Estimated by a model fitted to DFT

At the surrogate r²SCAN+rVV10 level, Pm-3m ScPt(110) on R-3m RbLaSe2(11-20) (remark: this method failed a lab check: work of separation) shows a W_sep of 0.9 J m⁻².
At the surrogate r²SCAN+rVV10 level, P4/mmm TiAl(101) on Im-3m Nb(100) shows a W_sep of 3.49 J m⁻².
According to surrogate r²SCAN+rVV10, P4/mmm NbRu(110) on Fm-3m SrCl2(111) (remark: this method failed a lab check: work of separation) has a W_sep of 0.75 J m⁻².
According to surrogate r²SCAN+rVV10, P-3m1 TiTe2(0001) on I4/mmm Bi2O2Se(112) (remark: this method failed a lab check: work of separation) has a W_sep of 0.37 J m⁻².
According to surrogate r²SCAN+rVV10, a GaPO4(0001) [P3121]/Rb2O(111) [Fm-3m] stack has a W_sep of 1.24 J m⁻².
According to surrogate r²SCAN+rVV10, a NbIr3(110) [Pm-3m]/Ca3WO6(001) [P21/c] stack (remark: this method failed a lab check: work of separation) has a W_sep of 2.16 J m⁻².
According to surrogate r²SCAN+rVV10, a Cu(111) [Fm-3m]/PdF4(100) [Fdd2] stack (remark: this method failed a lab check: work of separation) has a W_sep of 3.49 J m⁻².
According to surrogate r²SCAN+rVV10, a Pd3B(001) [Pnma]/K2Pt(110) [Fm-3m] stack (remark: this method failed a lab check: work of separation) has a W_sep of 1.65 J m⁻².